| Crystal | Theory | Remark | Work of separation [J/m²] |
|---|---|---|---|
| As(0001) [R-3m] deposited on SrF2(110) [Fm-3m] | ML-r²SCAN+rVV10 | this method failed a lab check | 0.27 |
| KMgF3(100) [Pm-3m] deposited on BiVO4(010) [C2/c] | ML-r²SCAN+rVV10 | this method failed a lab check | 0.81 |
| Ca3SnO(100) [Pm-3m] deposited on PrHg(100) [Pm-3m], fit 3 | ML-r²SCAN+rVV10 | this method failed a lab check | 1.50 |
| R-3m NaHF2(11-20) on Pm-3m BaSnO3(100) | ML-r²SCAN+rVV10 | this method failed a lab check | 0.86 |
| Pt(111) [Fm-3m] deposited on Cu2CdSiTe4(001) [I-42m] | ML-r²SCAN+rVV10 | this method failed a lab check | 1.76 |
| YSF(10-10) [P63/mmc] deposited on ScAlO3(100) [Pnma] | ML-r²SCAN+rVV10 | this method failed a lab check | 1.17 |
| Pt5Se4(001) [P21/c] deposited on TiS2(0001) [P-3m1] | ML-r²SCAN+rVV10 | this method failed a lab check | 0.47 |
| LaMg3(100) [Fm-3m] deposited on BaCu2O2(001) [I41/amd] | ML-r²SCAN+rVV10 | this method failed a lab check | 2.19 |